# Surrogate-model predictions for possibly hypothetical materials (not calculations)

ML-r2SCAN run on monoclinic BiNO4 (space group P21/c), T/K = 300 finished: median phonon lifetime (heat-carrying modes) = 2.62 ps
ML-r2SCAN run on Ca9Si9W4O39 (space group I4/mcm), at 300 K finished: median phonon lifetime (heat-carrying modes) = 5.4 ps
ML-r2SCAN run on tetragonal Al2CdSe4 (space group I-4), T/K = 300 finished: median phonon lifetime (heat-carrying modes) = 47 ps
ML-r2SCAN run on hexagonal BaMnOS (space group P63mc), T/K = 300 finished: median phonon lifetime (heat-carrying modes) = 13.4 ps
ML-r2SCAN run on monoclinic CsO (space group P21/c), T/K = 300 finished: median phonon lifetime (heat-carrying modes) = 5.0 ps
ML-r²SCAN+rVV10 run on monoclinic SSe3Sr4 (space group P2/c), T/K = 300 finished: median phonon lifetime (heat-carrying modes) = 19.6 ps
ML-r²SCAN+U run on orthorhombic BiCa2MnS6 (space group Cmc21), T/K = 300 finished: median phonon lifetime (heat-carrying modes) = 7.0 ps
ML-r²SCAN+rVV10 run on monoclinic Na2P2S6 (space group Pc), T/K = 300 finished: median phonon lifetime (heat-carrying modes) = 3.50 ps